Estimates for ideal, clean interfaces

estimated r²SCAN+rVV10 run on P63/mmc V2GaC(0001) on Fm-3m MgO(100) (remark: this method failed a lab check: work of separation) finished: ideal work of separation = 0.91 J m-2